Estimates for ideal, clean interfaces

a film of cubic TbMg(100) on tetragonal BaTiO3(110) was studied in ML-r2SCAN+rVV10 (remark: this method failed a lab check: work of separation), where its ideal work of separation equals 2.45 J m⁻².
Pm-3m MgAu(110) on R-3m Bi2Se3(0001) was studied in ML-r2SCAN+rVV10 (remark: this method failed a lab check: work of separation), where its ideal work of separation equals 0.61 J m⁻².
a film of orthorhombic In4Te3(010) on cubic Li3Sb(110) was studied in ML-r2SCAN+rVV10, where its ideal work of separation equals 0.51 J m⁻².
Within ML-r2SCAN+rVV10, Pnma Sr3SiO(100) on Fm-3m HfO2(110) is found to have an ideal work of separation of 1.09 J m⁻².
Within ML-r2SCAN+rVV10, a film of tetragonal MnGa(001) on tetragonal CdZnTe2(001) [zincblende (100)] (remark: this method failed a lab check: work of separation) is found to have an ideal work of separation of 1.7 J m⁻².
Within ML-r2SCAN+rVV10, Au(111)/baddeleyite-type HfO2(001) (remark: this method failed a lab check: a work of adhesion's change between two substrates) is found to have an ideal work of separation of 0.83 J m⁻².
Within ML-r2SCAN+rVV10, a film of cubic PrMg(100) on orthorhombic GeSe(100) (remark: this method failed a lab check: work of separation) is found to have an ideal work of separation of 2.18 J m⁻².
Within ML-r2SCAN+rVV10, a film of orthorhombic KAuO2(001) on rhombohedral NaInSe2(01-12) is found to have an ideal work of separation of 0.28 J m⁻².
Within ML-r2SCAN+rVV10, Nb(110)/Si2N2O(110) (remark: this method failed its lab check) is found to have an ideal work of separation of 2.56 J m⁻².
a film of hexagonal Cr2AlC(0001) on orthorhombic NiGe(011) was studied in ML-r2SCAN+rVV10, where its ideal work of separation equals 3.64 J m⁻².
a film of cubic TbHg(100) on cubic MgAl2O4(100) was studied in ML-r2SCAN+rVV10 (remark: this method failed a lab check: work of separation), where its ideal work of separation equals 2.83 J m⁻².
Within ML-r2SCAN+rVV10, a film of tetragonal PbClF(001) on cubic MgS(100) is found to have an ideal work of separation of 0.28 J m⁻².
Within ML-r2SCAN+rVV10, a film of rhombohedral Y2C(0001) on cubic Mo3Ga(111) is found to have an ideal work of separation of 2.95 J m⁻².
Within ML-r2SCAN+rVV10, a film of cubic Cs(110) on orthorhombic YSi(010) is found to have an ideal work of separation of 0.38 J m⁻².
a film of cubic TiRe(110) on tetragonal HfSiO4(110) was studied in ML-r2SCAN+rVV10 (remark: this method failed a lab check: work of separation), where its ideal work of separation equals 1.79 J m⁻².
Fm-3m Ni(100) on P4/nmm LaOBr(001) was studied in ML-r2SCAN+rVV10 (remark: this method failed a lab check: work of separation), where its ideal work of separation equals 0.69 J m⁻².
a film of cubic TiC(100) on cubic Ti2C(100) was studied in ML-r2SCAN+rVV10, where its ideal work of separation equals 4.59 J m⁻².
Ir(111) on B-ended Mo2B(001) (CuAl2 structure) was studied in ML-r2SCAN+rVV10 (remark: this method has passed no lab check, and failed one on pairs that react), where its ideal work of separation equals 4.8 J m⁻².
Within ML-r2SCAN+rVV10, a film of tetragonal Si3Ge(112) [diamond structure (110)] on monoclinic LaTaO4(001) is found to have an ideal work of separation of 1.25 J m⁻².
Within ML-r2SCAN+rVV10, P63/mmc VP(10-10) on F-43m CdTe(110) (remark: this method failed a lab check: work of separation) is found to have an ideal work of separation of 0.54 J m⁻².
Within ML-r2SCAN+rVV10, a film of hexagonal Zr5Ge3(10-10) on cubic YSe(100) is found to have an ideal work of separation of 1.96 J m⁻².
AgMg(110)/TiSi(110) was studied in ML-r2SCAN+rVV10 (remark: this method has passed no lab check, and failed one on pairs that react), where its ideal work of separation equals 1.86 J m⁻².
Within ML-r2SCAN+rVV10, W(110)/NbN(001) (remark: this method has passed no lab check, and failed one on pairs that react) is found to have an ideal work of separation of 3.45 J m⁻².
Within ML-r2SCAN+rVV10, a film of tetragonal V8N(100) on trigonal BaMg2As2(10-11) (remark: this method failed a lab check: work of separation) is found to have an ideal work of separation of 1.79 J m⁻².